formula & symmetry & system & theory & result \\
\hline
Ba₃RhGa₃ & C2/m, #12 & - & ML-r²SCAN & interband ε_2 at 2 eV 13 \\
magnesium metasilicate & C2/c, #15 & (100) slab, from the bulk band edges & ML-HSE & E_vac − E_CBM 0.5 eV \\